Estimated by a model fitted to DFT

Task: estimate the surrogate HSE06 result for B on Hf's site next to N on O's site in monoclinic HfO2 (P21/c).
Answer: binding energy (positive if they attract) (B_Hf(-1) + N_O(+4) → B_Hf–N_O(+3)) 3.96 eV

Q: What does estimated HSE06 give for Ag on Si's site next to C on Si's site in diamond cubic Si (Fd-3m)?
A: The binding energy (positive if they attract) (between neutral defects) is 0.77 eV.

Q: What does surrogate HSE06 give for the Sc$_{\mathrm{Al}}$–Na$_{\mathrm{i}}$ complex in θ-Al$_{2}$O$_{3}$?
A: The binding energy (positive if they attract) (Sc_Al(0) + Na_i(+1) → Sc_Al–Na_i(+1)) is 0.11 eV.

Q: What does ML-estimated HSE06 give for the F$_{\mathrm{O}}$–Mo$_{\mathrm{Ge}}$ complex in rutile GeO$_{2}$ (P4$_{2}$/mnm)?
A: The binding energy (positive if they attract) (F_O(+1) + Mo_Ge(0) → F_O–Mo_Ge(+1)) is 0.22 eV.

Q: What does ML-estimated HSE06 give for Al on Ti's site next to Sn on Sr's site in tetragonal SrTiO3 (I4/mcm)?
A: The binding energy (positive if they attract) (Al_Ti(0) + Sn_Sr(+2) → Al_Ti–Sn_Sr(+2)) is 0.14 eV.

Task: estimate the ML-estimated HSE06 result for the Si$_{\mathrm{In}}$–Fe$_{\mathrm{i}}$ complex in zinc-blende InP (F$\bar{4}$3m).
Answer: binding energy (positive if they attract) (Fermi level at the valence band's top) -0.44 eV

Task: estimate the surrogate HSE06 result for the Ca$_{\mathrm{In}}$–H$_{\mathrm{i}}$ complex in ZnGaInO$_{4}$ (P2/m) (ordered mixed crystal).
Answer: binding energy (positive if they attract) (between neutral defects) 3.24 eV

Task: estimate the ML-estimated HSE06 result for Ag on Ge's site next to Mg on Si's site in zinc-blende SiGe (F-43m) (an ordered alloy).
Answer: binding energy (positive if they attract) (Fermi level at mid-gap) 0.84 eV

Task: estimate the surrogate HSE06 result for the P$_{\mathrm{C}}$–Ni$_{\mathrm{i}}$ complex in 4H-SiC.
Answer: binding energy (positive if they attract) (Fermi level at mid-gap) 0.16 eV

Task: estimate the estimated HSE06 result for the C$_{\mathrm{O}}$–Sr$_{\mathrm{Cu}}$ complex in cuprite Cu$_{2}$O.
Answer: binding energy (positive if they attract) (C_O(-2) + Sr_Cu(+1) → C_O–Sr_Cu(-1)) 1.43 eV

Q: What does surrogate HSE06 give for Cu on Si's site next to a vacancy of O in Si2N2O (Cmc21)?
A: The binding energy (positive if they attract) (Cu_Si(-1) + v_O(0) → Cu_Si–v_O(-1)) is 3.09 eV.

Q: What does surrogate HSE06 give for the Be$_{\mathrm{Ga}}$–La$_{\mathrm{Ga}}$ complex in beta-Ga$_{2}$O$_{3}$ (C2/m)?
A: The binding energy (positive if they attract) (between neutral defects) is 0.61 eV.

Q: What does ML-HSE06 give for the Te$_{\mathrm{As}}$–Li$_{\mathrm{i}}$ complex in zinc-blende GaAs (F$\bar{4}$3m)?
A: The binding energy (positive if they attract) (Te_As(+1) + Li_i(+1) → Te_As–Li_i(+2)) is -0.34 eV.

Q: What does surrogate HSE06 give for Se on S's site next to Si on W's site in 2H-WS2 (P63/mmc)?
A: The binding energy (positive if they attract) (Se_S(0) + Si_W(0) → Se_S–Si_W(0)) is -0.06 eV.

Q: What does ML-estimated HSE06 give for the Se$_{\mathrm{O}}$–Si$_{\mathrm{Zr}}$ complex in ZrHfO$_{4}$ (Pc) (ordered mixed crystal)?
A: The binding energy (positive if they attract) (Se_O(+6) + Si_Zr(+1) + h⁺ → Se_O–Si_Zr(+8)) is 2.64 eV.

Q: What does ML-HSE06 give for the P$_{\mathrm{B}}$–Ta$_{\mathrm{B}}$ complex in cubic BAs (F$\bar{4}$3m)?
A: The binding energy (positive if they attract) (P_B(+1) + Ta_B(+1) → P_B–Ta_B(+2)) is 0.13 eV.

Q: What does surrogate HSE06 give for a pair made of a substitutional Br atom and interstitial vanadium in diamond-cubic Ge?
A: The binding energy (positive if they attract) (Br_Ge(0) + vanadium_i(0) → Br_Ge–vanadium_i(0)) is 1.4 eV.

Q: What does ML-predicted HSE06 give for the F$_{\mathrm{N}}$–Y$_{\mathrm{B}}$ complex in h-BN (P6$_{3}$/mmc)?
A: The binding energy (positive if they attract) (F_N(+2) + Y_B(0) → F_N–Y_B(+2)) is 2.53 eV.

Task: estimate the ML-HSE06 result for In on O's site next to interstitial F in bixbyite In2O3 (Ia-3).
Answer: binding energy (positive if they attract) (In_O(+1) + F_i(-1) → In_O–F_i(0)) 1.3 eV

Task: estimate the ML-predicted HSE06 result for the As$_{\mathrm{O}}$–Cr$_{\mathrm{i}}$ complex in quartz (SiO$_{2}$) (P3$_{2}$21).
Answer: binding energy (positive if they attract) (As_O(-1) + Cr_i(0) → As_O–Cr_i(-1)) 1.03 eV

Q: What does ML-HSE06 give for the Sc$_{\mathrm{Be}}$–Cl$_{\mathrm{i}}$ complex in wurtzite BeO?
A: The binding energy (positive if they attract) (Sc_Be(+1) + Cl_i(0) → Sc_Be–Cl_i(+1)) is 0.77 eV.

Task: estimate the surrogate HSE06 result for the C$_{\mathrm{Mg}}$–Sc$_{\mathrm{Mg}}$ complex in MgO (Fm$\bar{3}$m).
Answer: binding energy (positive if they attract) (C_Mg(-1) + Sc_Mg(+1) → C_Mg–Sc_Mg(0)) 1.08 eV

Task: estimate the surrogate HSE06 result for the Fe$_{\mathrm{Zn}}$–C$_{\mathrm{i}}$ complex in zincite (ZnO).
Answer: binding energy (positive if they attract) (Fe_Zn(+1) + C_i(+2) → Fe_Zn–C_i(+3)) -1.06 eV

Q: What does estimated HSE06 give for the Cd$_{\mathrm{Ga}}$–N$_{\mathrm{i}}$ complex in zinc-blende GaP?
A: The binding energy (positive if they attract) (Fermi level at mid-gap) is 0.11 eV.